Machine-learning estimates, not calculations

Formula & Theory & Work per unit area to separate the interface into two free surfaces [J m-2] \\
\hline
CoPt(001)/ZrIr$_{3}$(100) interface & ML-r²SCAN+rVV10 & 4.97 \\
I4/mcm Ir3Si(101) on Im-3m W(100) & ML-r²SCAN+rVV10 & 5.7 \\